# Estimates from a network trained on simulations for real and hypothetical materials

Ag(111) on Ti-ended Ti2SC(0001) (211 MAX structure) by ML-r2SCAN+rVV10 (remark: this method failed a lab check) → work of separation 3.25 J/m²
Gd3CuO6 in Amm2, no. 38, at 300 K by ML-r2SCAN+U → isotopically pure lattice thermal conductivity 6.0 W/(m K)
YOsH5 in Cmcm, no. 63, (Y_Os + Os_Y) defect complex, charge: 0 by ML-r2SCAN+rVV10 → energy to exchange two nearby atoms 5.79 eV
Pnma Co2Si(101) on R-3m CaCN2(01-12) by ML-r2SCAN+rVV10 with HSE06 band edges (remark: this method failed a lab check) → electron barrier 2.48 eV
Zn0.375Hg0.625Te–In0.75Al0.25As0.75Sb0.25 heterointerface on CdTe(001) by ML-HSE06 + spin-orbit coupling (remark: this method failed a lab check) → hole barrier from the first layer into the second -0.06 eV
NiRuV2O7 in P21/c, (110) surface by ML-RPBE → adsorption energy of H by RPBE -0.57 eV
melt-quenched amorphous 58.2HfO2–22Y2O3–19.9La2O3 (mol%) by ML-r²SCAN (remark: a learned potential made the glass) → static dielectric constant 21.0
InGaAs2(100) [zincblende (110)] on rhombohedral Ca3V2O8(01-12), lattice match 2 by ML-r2SCAN+rVV10 with HSE06 band edges → valence offset (film less substrate) 3.62 eV
MgAl9CrCu24Te36 in P-43m, no. 215 by ML-r²SCAN → formation energy -0.31 eV/atom
a-Lu0.6La0.4O1.5 gate dielectric on SiGe3 by ML-r2SCAN with hybrid band edges (remark: a learned potential made the glass; this method failed a lab check) → electron barrier 2.53 eV
InAs/Hg0.125Cd0.8125Mg0.0625Se on InP(110) by ML-HSE06 + spin-orbit coupling (remark: this method failed a lab check) → hole barrier from the first layer into the second 0.81 eV
ML WSi2N4 on a NbC(100) electrode by ML-r2SCAN+rVV10 with HSE06 band edges (remark: this method failed a lab check) → electron barrier 0.48 eV
Sr3Cu8Ge3 in Immm, no. 71 by ML-r²SCAN → formation energy -0.18 eV/atom
La2BO3 in P-3m1, no. 164 by ML-r²SCAN → resistivity at 300 K 60 μΩ cm
melt-quenched amorphous Si0.54Ta0.28Al0.18O1.729N0.214 by an ML model of a learned potential → density 3.86 g/cm³
K3Na3CdCl8 in R-3m, no. 166 by ML-r2SCAN+rVV10 → mean lattice thermal conductivity with one isotope of each element at 300 K by the Boltzmann equation in r2SCAN 1.05 W/(m K)
VRuRhGe in I-4m2, no. 119 by ML-r²SCAN → shear modulus 89 GPa
Zr3TaAgGe3 in P4mm, no. 99 by ML-r²SCAN → predicted band gap 0.00 eV
PbMgNiF6 in P-31c, no. 163 by ML-HSE06 → predicted band gap 5.89 eV
Ba2DyV3O11 in P21/c, no. 14 by ML-r2SCANh → electronic permittivity 3.51
BaSbSe2F homobilayer by ML-r2SCAN+rVV10 (remark: this method failed a lab check) → work of separation 0.332 J/m²
amorphous B44Ca32Si24 oxide by ML-r2SCAN+rVV10 (remark: a learned potential made the glass) → Young's modulus 60 GPa
calcium chloride (CaCl2) in P-3m1, no. 164, at 300 K by ML-r2SCAN+rVV10 → isotopically pure lattice thermal conductivity 4.6 W/(m K)
KAcSe2 in R-3m, no. 166, N substituting for Se (N_Se) by ML-r2SCAN+rVV10 with HSE06 band edges (remark: further charges may be stable) → transition level above valence band (0/-1) 1.09 eV
NbNi4 in I4/m, no. 87 by ML-r²SCAN → plasma energy in r2SCAN 3.07 eV
hafnium (Hf) in P63/mmc, no. 194, Zr at infinite dilution by ML-r²SCAN → heat of solution from its element 0.12 eV
iridium (Ir) in Fm-3m, no. 225, Se at infinite dilution by ML-r²SCAN → heat of solution from its element 2.83 eV
GaAs0.6875Sb0.3125/In0.375Al0.1875Ga0.4375As0.6875P0.3125 on InP(110) by ML-HSE06 + spin-orbit coupling (remark: this method failed a lab check) → hole barrier from the first layer into the second 0.47 eV
TaScN2 in R-3m, no. 166, (10-14) surface plane by ML-r²SCAN → adsorption energy of CO by r2SCAN -1.09 eV
Mo2Au3B2 in Cmmm, (010) surface by ML-r²SCAN → surface energy 0.94 J/m2
LaY3Ga8Rh4Au4 in P4/nmm, no. 129 by ML-r²SCAN → resistivity at 300 K 48 μΩ cm
cadmium gallium selenide (CdGa2Se4) in I-4, no. 82, Ag substituting for Cd (Ag_Cd), in the growth that favours it most by ML-r2SCAN with HSE06 band edges (remark: further charges may be stable) → formation energy with Fermi level in mid gap 0.23 eV